amorphous Ge0.7Zr0.3O2 on 4H-SiC by ML-r²SCAN with hybrid band edges (remark: a learned potential made the glass; this method failed a lab check) → band offset CBM(insulator) − CBM(semiconductor) 0.4 eV
a-Ho0.7Zn0.3O1.35 on a ML tungsten disulfide substrate by ML-r²SCAN with hybrid band edges (remark: a learned potential made the glass; this method failed a lab check; 4f levels left out) → band offset CBM(insulator) − CBM(semiconductor) 2.3 eV